# Approximate values from a learned model for possibly hypothetical materials

an ML model of a dielectric-dependent hybrid+SOC predicts that the interface of SrHfO3 with AgNbO3, coherently strained to (001)-oriented Ba0.5Sr0.5TiO3 (remark: this method failed a lab check) has a CBM of AgNbO3 relative to SrHfO3 of -2.92 eV. ML-r2SCAN+rVV10 gives Y7InSe5 (space group Cmcm) a formation enthalpy of -1.71 eV/atom. ML-r²SCAN gives VCuSc2 (space group P4/mmm) a room-temperature resistivity of 55 μΩ cm. ML-r2SCAN and r2SCAN+rVV10 predicts that TlSbP2O6 (space group P21) has an εs of 11.6. ML-r²SCAN gives HgAuTe2 (space group I4/mmm) a formation enthalpy of -0.04 eV/atom. ML-r2SCAN+rVV10 gives monolayer SnSe2 on TaS2 an unrelaxed work of separation W_sep of 0.25 J m-2. ML-HSE06 gives LiBa3Mg (space group Cmcm) an estimated band-gap energy of 0.00 eV. ML-r²SCAN gives an isolated Si solute atom in indium metal (In) (space group I4/mmm) an enthalpy of dissolution of the solute from its elemental form of 1.24 eV.